Surrogate-model predictions

With ML-predicted HSE06, we obtain for Hf on Ge's site next to W on Ge's site in α-quartz GeO2 (P3121) (remark: shallow levels aren't counted) a +1/0 ionization level above the VBM of 3.48 eV.
Calculations on Cu at an interstitial site and an interstitial O atom on neighbouring sites in monoclinic HfO2 with estimated HSE06 (remark: shallow levels aren't counted) yield a position of the 0/-1 level above the VBM of 2.96 eV.
Calculations on Ba on Al's site next to interstitial H in 2H-AlN with ML-predicted HSE06 (remark: shallow levels aren't counted) yield a ε(0/-2) referenced to the valence band edge of 4.25 eV.
With estimated HSE06, we obtain for Cl on O's site next to S on O's site in rock-salt MgO (remark: shallow levels aren't counted) a +3/+1 level, VBM-referenced of 0.35 eV.